Output of a DFT surrogate for known or invented materials (not calculations)

With ML-r2SCAN, we obtain for the (111) surface of PrRh3P in Pm-3m a surface energy of 1.42 J m⁻².

Calculations on glassy Te₉₂As₈ with ML-r²SCAN with HSE06's shift (remark: a learned potential made the glass; this method failed a lab check) yield a predicted optical band gap Eg from the Tauc plot of 0.49 eV.

Calculations on β-(AlₓGa₁₋ₓ)₂O₃ (x = 0.125)/β-Ga₂O₃ grown on β-Al₁.₂₅Ga₀.₇₅O₃(010) with an ML model of a dielectric-dependent hybrid + SOC (remark: this method failed a lab check) yield a VBM of β-Al₀.₂₅Ga₁.₇₅O₃ relative to β-Ga₂O₃ of 0.04 eV.

With ML-r2SCAN, we obtain for Y2Mo3O12 in P-421m an average electron effective mass of 1.88 m_e.

Calculations on Ba3Au on amorphous Al2O3 with ML-r2SCAN (remark: a learned potential made the glass; this method failed a lab check) yield a metal gate effective work function of 3.26 eV.

Calculations on the Cu_Se–Se_Cu double antisite in BaCuSe in P6₃/mmc (charge: 0) with ML-r²SCAN+rVV10 yield a formation energy of a close antisite pair of 3.34 eV.

Calculations on YLu3Cr4F24 in P4/mmm with ML-PBE0 yield a static dielectric constant ε0 of 5.94.

Calculations on V_Y in Y₂O₃ in P3̄m1 (defect formation energy minimized over growth conditions) with ML-r²SCAN with HSE06 band edges (remark: further charges may be stable) yield an energy of defect formation with the Fermi level at the gap centre of 0.53 eV.

Calculations on RbMnP₃O₉ in Pnma with ML-r²SCAN+U yield a formation energy per atom of -2.51 eV/atom.

With ML-r²SCAN+rVV10, we obtain for C₁₈H₄₆Cl₂N₂O₂Si₂ in P1̄ an average electron effective mass of 1.34 m_e.

With ML-r2SCAN, we obtain for Sc₂RhCu in Fm3̄m a formation energy per atom of -0.64 eV/atom.

Calculations on the (111) facet of Hf₄YN₂ in Cmcm with ML-r2SCAN yield an Ead of S using r²SCAN of -3.88 eV.

With ML-r²SCAN+rVV10, we obtain for a Sb (0001)/PtSi (011) (MnP type) stack (remark: this method failed a lab check) an ideal work of separation (W_sep) of 0.92 J m⁻².

With ML-r2SCAN, we obtain for the (201) facet of Fe₆CrPt in Pm3̄ a surface energy of 2.31 J m⁻².

With ML-r2SCAN, we obtain for LaY₃Co₈P₈ in P4/mmm a predicted E_gap of 0.00 eV.

With ML-r²SCAN+rVV10, we obtain for a bilayer of Ta₂AgF₁₂ (remark: this method failed a lab check) an interfacial work of separation of 0.259 J m⁻².

With ML-r²SCAN with HSE06 band edges, we obtain for Mo₅Si₃ in contact with AlP (001) (remark: this method failed a lab check) an n-type Schottky barrier height of 0.72 eV.

Calculations on the (110) facet of ordered TbGa₀.₈In₀.₂ in P4/mmm with ML-r2SCAN yield a work function Φ of 3.62 eV.

With ML-r²SCAN with HSE06 band edges, we obtain for Ni3Si on InGaAs2(110) (remark: this method failed a lab check) an n-type Schottky barrier height of -0.13 eV.

Calculations on Fm-3m Ar(100) on I-42m Ag2ZnZrS4(001) with ML-r²SCAN+rVV10 with HSE06 band edges yield a VBM of Ar relative to Ag₂ZnZrS₄ of -5.28 eV.

Calculations on GaY₂Fe₂ in I4/mmm with ML-r2SCAN yield a shear modulus G of 33.8 GPa.

Calculations on a film of I4/mmm TiAl₃ (101) on R3̄c RhF₃ (0001) with ML-r²SCAN+rVV10 with HSE06 band edges (remark: this method failed a lab check) yield an n-type Schottky barrier height of 0.84 eV.

With ML-r²SCAN with HSE06 band edges, we obtain for TaIr on 6H-SiC(0001) (remark: this method failed a lab check) an n-type Schottky barrier height of 0.90 eV.

Calculations on Si migration by the vacancy mechanism in Si2Mn(PO4)2 in P21/c (charge: 2, path: the easiest) with ML-r²SCAN+U on a learned potential's paths yield a migration energy ΔEm of 2.57 eV.